Rough figures, taken from calculations and perturbed at random

We ran approximate HSE06 on Ca on the Hf sublattice as a nearest neighbour of one Ba atom in place of a host Hf atom in baddeleyite-type HfO2 and found that its charge-conserving binding energy for Ba_Hf(-2) + Ca_Hf(-2) → Ba_Hf–Ca_Hf(-4) is -0.37 eV.
We ran approximate HSE06 on N at an O site beside N at an O site in monoclinic ZrO2 (P21/c) and found that its neutral binding energy is 1.79 eV.
We ran approximate HSE06 on Ge replacing a Ga atom next to Mg at a Ga site in wurtzite GaN and found that its binding energy with pair and constituents neutral is 3.76 eV.
When one Sn atom in place of a host Ga atom as a nearest neighbour of Si at a site normally held by Ga in β-Ga2O3 (C2/m) is calculated with approximate HSE06, the neutral complex dissociation energy is -0.36 eV.
When C on N's site next to Ga on Al's site in wurtzite AlN is calculated with approximate HSE06, the Fermi-level-dependent binding energy at mid-gap is 0.18 eV.